ML-DFT (r2SCAN) predicts that tetragonal PoF4 (polonium tetrafluoride) (space group #141) has an estimated band gap of 4.7 eV.
ML-r²SCAN+rVV10 predicts that Ag4SeF3 (space group I4/mmm) has an estimated band gap of 0.0 eV.
ML-DFT (r2SCAN) gives rhombohedral Sc4SbTe3 (space group #166) an estimated band gap of 0.0 eV.
ML-DFT (r2SCAN) predicts that cubic ErCu4Co (space group #216) (remark: 4f levels left out) has an estimated band gap of 0.0 eV.